Rough figures, taken from calculations and perturbed at random

approximate hybrid DFT (HSE06) gives substitutional F on the O site neighboring a vacant Hf site (F_O–Va_Hf) in HfO2 (hafnium oxide) [Pca2_1] (remark: F_O–v_Hf(+1) can rearrange into a lower defect; the host may rearrange around F_O–v_Hf(+1); the host may rearrange around F_O–v_Hf(0); F_O–v_Hf can rearrange into a lower defect) a trap level Et − Ev (+/0) of 1.38 eV.
approximate hybrid DFT (HSE06) gives C on O's site next to S on O's site in alpha-quartz SiO2 [P3221] a trap level Et − Ev (+/0) of 3.81 eV.